Machine-learning estimates, not calculations

compound, functional, remark, result
P3̄1c Ti₃O(0001) deposited on R3̄m Bi(011̄5), estimated r²SCAN+rVV10, -, work per unit area to separate the interface into two free surfaces 2.23 J m-2
Fm3̄m Ir(100) deposited on P4₂/n Zr₃Si(100), estimated r²SCAN+rVV10, -, work per unit area to separate the interface into two free surfaces 5.76 J m-2
Pt(111) on a MoN-terminated MoN(112̄0) substrate, estimated r²SCAN+rVV10, "this method has passed no lab check, and failed one on pairs that react", reversible work per unit area to separate the interface into two free surfaces 3.62 J m-2
Pnma CaSnO₃(001) deposited on Fm3̄m Rb₂Se(110), estimated r²SCAN+rVV10, -, work per unit area to separate the interface into two free surfaces 0.87 J m-2